Ca14Ti13H4O38 (Pm, monoclinic) by ML-HSE06 => high-frequency dielectric constant 4.44
Ge7TaTe16 (I-4, tetragonal) by ML-HSE06 => high-frequency dielectric constant 10.3
KAg2Sc3Te6 (C2/m, monoclinic) by ML-r2SCAN and r2SCAN+rVV10 => high-frequency dielectric constant 10.1
Rb3NpAl2Re6O28 (P-1) by ML-HSE06 => high-frequency dielectric constant 2.62
Na3La(CO3)3 (Ama2) by ML-HSE06 => high-frequency dielectric constant 2.50
Mn3FeBi4O10 (Fmm2) by ML-HSE06, on the structure from r2SCAN+U => high-frequency dielectric constant 5.91
Na3SnSi3O9F (C2/m, monoclinic) by ML-HSE06 => high-frequency dielectric constant 2.39
Zn2TeS (Pca2_1, orthorhombic) by ML-r2SCAN and r2SCAN+rVV10 => high-frequency dielectric constant 6.72
Pr2Cu2O5 (Pbam, orthorhombic) by ML-r2SCANh => high-frequency dielectric constant 5.50
Ca3V5O12 (R-3c, rhombohedral) by ML-HSE06 => high-frequency dielectric constant 5.07
LiMgGeSi2N5 (P2_1, monoclinic) by ML-r2SCAN => clamped-ion permittivity ε∞ computed with the r2SCAN functional 4.27
SrGeSe2 (C2/m, monoclinic) by ML-HSE06, on the structure from r2SCAN+rVV10 => high-frequency dielectric constant (HSE06) 8.1